A machine-learned model estimated all of the following values to approximate the stated functional; they are not calculations or measurements. Some random noise has been added.

For the first-neighbour pair formed by a single Sc atom replacing Si and the Cd-on-Zr substitution in zircon, ZrSiO4 (remark: all defects neutral), the ML-predicted HSE06 binding energy is about 0.0 eV.
The ML-predicted r2SCAN functional places the work of separation for Cu(111) on corundum-type Al2O3(11-20) with Cl at 2.8 atoms per nm² where the two meet (remark: not checked against measurements) at 0.3 J/m².
We report the ML-predicted r2SCAN relaxed work of adhesion for Ag(111) on rhenium diboride-type ReB2(11-20) with an amount of O equivalent to 0.40 ML trapped beneath the film (remark: not checked against measurements) as 1.21 J/m2.
When Pb(001) on Ti-ended Ti2AlC(0001) (211 MAX structure) with a sheet density of 7.2e14 C atoms per cm² between them (remark: not checked against measurements) is treated with ML-predicted r2SCAN, the work of separation (relaxed, with the impurity staying on whichever surface gives the lower energy) is 1.36 J/m².
For a defect pair in SiGe (F-43m) with the S-on-Si substitution next to Ca occupying one Ge site, ML-predicted HSE06 gives the neutral complex binding energy as 2.8 eV.
We report the ML-predicted r2SCAN+rVV10 work of separation (relaxed separated slabs minus the joined interface, per unit area, with the impurity on its preferred side) for Ti(0001) deposited over an amount of F equivalent to 0.86 ML on Al-ended 211 MAX-type Ti2AlC(0001) (remark: this method has passed no lab check, and failed one on pairs that react) as 0.7 J/m².
ML-predicted r2SCAN+rVV10 relaxed separation work (lower of the values for leaving the impurity on the film or on the substrate) for the Ir(111)/antifluorite-type Na2O(111) junction incorporating a sheet density of 1.2e15 S atoms per cm² (remark: this method failed a lab check: a work of adhesion's change between two substrates): 0.57 J/m2.
Based on ML-predicted r2SCAN, the dopant segregation energy (positive if the dopant prefers the semiconductor interior to every interface site) for a single Ti interstitial at the SiGe(110) face beneath a layer of Ru2Si (Co2Si type) (remark: an idealized interface) is estimated at -2.15 eV.
The predicted interface segregation energy (lowest-energy interface site minus semiconductor bulk site) for interstitial Ag located at the Ge(001)/YPb3 boundary (remark: an idealized interface), using ML-predicted r2SCAN, is -2.1 eV.
Within ML-predicted HSE06, the neutral-pair binding energy for 4H-SiC with Cr occupying one Si site sitting right next to Te on the C sublattice comes to 4.0 eV.
Property: pair stabilization energy (energy saved by combining two neutral defects into a neutral complex); system: the Y-on-Si substitution paired with Mn at an interstitial site at nearest-neighbour distance in silicon; ML-predicted HSE06 value: 2.1 eV.
The ML-predicted HSE06 value of the interstitial binding energy (relative to the existing neutral cluster and a distant neutral interstitial, positive if bound) for the Te3V complex in silicon after capturing the O interstitial is 0.4 eV.
Turning to interstitial B where amorphous In0.9P0.1O1.6 meets Si(001) (remark: an idealized interface; a learned potential made the glass), the ML-predicted r2SCAN segregation energy amounts to about -4.1 eV.
In the case of the interface between Ag(001) and NbSi2(11-21) (C40 structure) containing a sheet density of 1.1e15 B atoms per cm² (remark: not checked against measurements), the separation energy per unit area (after relaxation, impurity kept on the side that minimizes the energy) from ML-predicted r2SCAN is 1.3 J/m².
